Calculated results with some random noise added

| Compound | Space group | System | Functional | Remark | Result |
|---|---|---|---|---|---|
| wurtzite GaN | P6$_3$mc, #186 | Ca–Zn defect pair (CaGa–ZnGa) | approximate HSE | - | binding energy of the complex (Ca$_{Ga}^{0}$ + Zn$_{Ga}^{-}$ ⇌ (Ca$_{Ga}$–Zn$_{Ga}$)$^{-}$, isolated defects minus complex) 0.42 eV |
| Si-I | - | As–Si defect pair (As$_{Si}$–Si$_{i}$) | approximate HSE | As_Si–Si_i(-1) has rearranged away from the named sites | binding energy of the complex (As$_{Si}^{+}$ + Si$_{i}^{-}$ + e⁻ ⇌ (As$_{Si}$–Si$_{i}$)$^{-}$, isolated defects minus complex) 1.62 eV |
| theta-Al2O3 | C2/m | Si on Al's site next to a vacancy of Al | approximate HSE | v_Al(-3) may not be converged | binding energy of the complex (Si$_{Al}^{+}$ + V$_{Al}^{3-}$ ⇌ (Si$_{Al}$–V$_{Al}$)$^{2-}$, isolated defects minus complex) 1.3 eV |
| m-HfO$_2$ | - | Lu–Nb defect pair (LuHf–NbHf) | approximate HSE | - | binding energy of the complex (Lu$_{Hf}^{-}$ + Nb$_{Hf}^{0}$ ⇌ (Lu$_{Hf}$–Nb$_{Hf}$)$^{-}$, isolated defects minus complex) 0.52 eV |
| ZrO2 | P21/c | Ca migration by the interstitial mechanism, monoclinic, charge +2 | approximate r²SCAN | - | energy barrier for migration within the (-1 0 2) plane 2.4 eV |
| wurtzite ZnO | P6$_3$mc, #186 | interstitial In (In$_{i}$) diffusion, charge state +3 | approximate HSE | r2SCAN's barrier changed by +0.34 eV from the smaller supercell to the larger, so it may not be converged in the cell's size | energy barrier for migration within the (0 0 1) plane 1.33 eV |
| diamond-cubic C | Fd-3m, #227 | interstitial Cl (Cl$_{i}$) diffusion, charge state +1 | approximate HSE | - | energy barrier for three-dimensional migration 0.9 eV |
| α-quartz SiO$_2$ | P3$_2$21, #154 | interstitial Zr (Zr$_{i}$) diffusion, charge state +2, unpaired electrons: 2 | approximate r²SCAN | - | E$_m$ along [0 0 1] 0.43 eV |
| h-BN | P6$_3$/mmc, #194 | N–H defect pair (N$_{B}$–H$_{i}$) | approximate HSE | - | transition level ε(+/0) measured down from the CBM 3.05 eV |
| w-AlN | - | Be–Hf defect pair (BeAl–HfAl) | approximate HSE | at or just beyond a band edge in HSE06 | transition level ε(-/2-) measured from the VBM 6.22 eV |
| α-Ge | - | vacancy (VGe) | approximate HSE | at or just beyond a band edge in HSE06 | transition level ε(+/0) measured from the VBM -0.1 eV |
| zircon-type HfSiO$_4$ | - | F–Ti defect pair (FO–TiHf) | approximate HSE | the host may rearrange around F_O(-1) | binding energy of the complex (F$_{O}^{-}$ + Ti$_{Hf}^{2-}$ ⇌ (F$_{O}$–Ti$_{Hf}$)$^{3-}$, isolated defects minus complex) -0.82 eV |
| cubic Y$_2$O$_3$ | - | Si–vacancy defect pair (SiY–VY) | approximate HSE | Si_Y–v_Y(+2) can rearrange into a lower defect; the host may rearrange around Si_Y–v_Y(+2); a lower state of Si_Y–v_Y(+2) may be missing; the host may rearrange around v_Y(+2); a lower state of v_Y(+2) may be missing | binding energy of the complex (Fermi level at the host's own trapped hole's level, isolated defects minus complex) -0.02 eV |
| zinc-blende InP | F-43m | vacancy of In next to a vacancy of P | approximate HSE | v_In(0) can rearrange into a lower defect; the host may rearrange around v_In(0); v_In can rearrange into a lower defect | binding energy of the complex (neutral pair from neutral constituents, isolated defects minus complex) 3.2 eV |
| zinc-blende GaP | F-43m, #216 | interstitial Br (Br$_{i}$) diffusion, charge state +1 | approximate r²SCAN | - | energy barrier for three-dimensional migration 1.18 eV |
| 4H-SiC | P6$_3$mc, #186 | C–C defect pair (C$_{Si}$–C$_{i}$) | approximate HSE | - | transition level ε(+/0) measured from the VBM 1.45 eV |
| argutite (GeO$_2$) | - | As–H defect pair (As$_{Ge}$–H$_{i}$) | approximate HSE | - | transition level ε(2+/0) measured from the VBM 3.05 eV |
| monoclinic HfZrO$_4$ | Pc, #7 | Ta–H defect pair (Ta$_{Hf}$–H$_{i}$), ordered alloy structure | approximate HSE | - | transition level ε(-/2-) measured from the VBM 4.6 eV |
| bixbyite In$_2$O$_3$ | - | W–Zr defect pair (WIn–ZrIn) | approximate HSE | - | binding energy of the complex (W$_{In}^{3+}$ + Zr$_{In}^{+}$ ⇌ (W$_{In}$–Zr$_{In}$)$^{4+}$, isolated defects minus complex) -0.98 eV |
| rhombohedral LaAlO$_3$ | R-3c, #167 | interstitial S (S$_{i}$) diffusion, charge state -2 | approximate HSE | - | energy barrier for three-dimensional migration 2.55 eV |
| sinoite (Si$_2$N$_2$O) | - | oxygen divacancy (VO–VO) | approximate HSE | - | transition level ε(0/-) measured from the VBM 5.14 eV |
| 2H-MoS2 | P63/mmc | C on S's site next to a vacancy of Mo | approximate HSE | C_S–v_Mo can rearrange into a lower defect | binding energy of the complex (C$_{S}^{0}$ + V$_{Mo}^{-}$ ⇌ (C$_{S}$–V$_{Mo}$)$^{-}$, isolated defects minus complex) 2.45 eV |
| zinc-blende AlAs | F-43m, #216 | interstitial Be (Be$_{i}$) diffusion, charge state +2 | approximate r²SCAN | - | energy barrier for three-dimensional migration 0.86 eV |
| 2H-WS$_2$ | P6$_3$/mmc, #194 | Re–vacancy defect pair (ReW–VS) | approximate HSE | the donor level of Re_W is probably too deep | binding energy of the complex (Re$_{W}^{0}$ + V$_{S}^{-}$ ⇌ (Re$_{W}$–V$_{S}$)$^{-}$, isolated defects minus complex) 1.15 eV |
| zinc-blende BAs | F-43m, #216 | interstitial Cr (Cr$_{i}$) diffusion, charge state 0 | approximate HSE | At the highest saddle the closed shell isn't the lowest electronic state; If the spin changes on the way, to 4 unpaired electrons, the barrier in r2SCAN could be as low as 1.86 eV; If the spin changes on the way, to 4 unpaired electrons, the barrier in HSE06 could be as low as 1.51 eV; If the spin changes on the way, to 2 unpaired electrons, the barrier in r2SCAN in the smaller cell could be as low as 2.58 eV | energy barrier for three-dimensional migration 3.92 eV |
| hexagonal La$_2$O$_3$ | - | Al–vacancy defect pair (AlLa–VLa) | approximate HSE | the host may rearrange around Al_La–v_La(0); the host may rearrange around Al_La–v_La(-1); Al_La–v_La can rearrange into a lower defect | transition level ε(0/-) measured from the VBM 0.96 eV |
| β-Ga2O3 | C2/m | Hf on Ga's site next to interstitial O | approximate HSE | - | transition level ε(2+/+) measured from the VBM 1.04 eV |
| cubic Sc$_2$O$_3$ | Ia-3, #206 | F–vacancy defect pair (FO–VO) | approximate HSE | - | transition level ε(2+/+) measured from the VBM 3.68 eV |
| monoclinic InGaZnO$_4$ | P2/m, #10 | Li–Li defect pair (LiZn–LiZn), ordered alloy structure | approximate HSE | - | binding energy of the complex (E$_F$ = E$_v$ + E$_g$/2, isolated defects minus complex) -0.45 eV |
| zinc-blende GaAs | F-43m, #216 | diffusion of Ga-site Zn via Ga vacancies, charge state -4 | approximate HSE | The guest and the vacancy have formal charges of one sign, so they may repel, and be kept together only by the definition | energy barrier for three-dimensional migration 2.29 eV |
| beta-Si$_3$N$_4$ | P6$_3$/m, #176 | Ge–H defect pair (Ge$_{Si}$–H$_{i}$) | approximate HSE | - | binding energy of the complex (p-type limit, E$_F$ = E$_v$, isolated defects minus complex) 0.23 eV |
| zinc-blende SiGe | - | As–vacancy defect pair (AsSi–VGe), ordered alloy structure | approximate HSE | As_Si–v_Ge(-1) can rearrange into a lower defect; As_Si–v_Ge(-2) can rearrange into a lower defect | transition level ε(-/2-) measured from the VBM 0.96 eV |